A fitted model's guesses.

| Crystal | Space group | Method | Remark | Estimated E_gap [eV] |
|---|---|---|---|---|
| IrSiO | P-1 | ML-HSE06 | - | 0.15 |
| CoDy15O23(O2) | P1 | ML-GW (G0W0 from r2SCAN) | 4f levels left out | 2.10 |
| orthorhombic SrCoRhO4 | Pnma | ML-HSE06 | - | 2.46 |
| tetragonal Pd4Sn11MoTe16 | I4/mmm | ML-HSE06 | - | 0.00 |
| In4AlP5 | C2 | ML-HSE06 | - | 1.92 |
| triclinic Cu3TiO4 | P-1 | ML-HSE06 | - | 1.99 |
| rhombohedral Li2HfMoO6 | R3 | ML-GW (G0W0 from r2SCAN) | - | 4.35 |
| monoclinic CdAgBiBSe4 | Cm | ML-HSE06 | - | 0.38 |
| hexagonal Sr3InCl3F6 | P63/m | ML-HSE06 | - | 5.77 |
| monoclinic K6Si2O7 | P21/c | ML-GW (G0W0 from r2SCAN) | - | 6.76 |
| monoclinic ZrMn15Bi8P8 | C2 | ML-HSE06 | - | 0.00 |
| La2TeO6 | P2/c | ML-DD-r2SCANH with spin-orbit coupling | - | 6.08 |